* Pd2Ag3Zn (Fddd): ML-r²SCAN ε″ (interband, 1.5 eV) 11.0
* La3TaN4 (#31): ML-r²SCAN ε″ (interband, 1.5 eV) 6.4
* Ba2Ag2SnBi2Sb15 (#58): ML-r²SCAN+rVV10 ε″ (interband, 1.5 eV) 35.3
* Sb2Ag2Cu15 (#166): ML-r²SCAN ε″ (interband, 1.5 eV) 22.3
* Hf2InAg3Se2 (#139): ML-r²SCAN ε″ (interband, 1.5 eV) 17.1
* LaTaC2 (Pnma): ML-r²SCAN ε″ (interband, 1.5 eV) 17.5
* Sc4HfZr3N8 (R-3m): ML-r²SCAN ε″ (interband, 1.5 eV) 0.97
* Mg2RhP (#38): ML-r²SCAN ε″ (interband, 1.5 eV) 15.9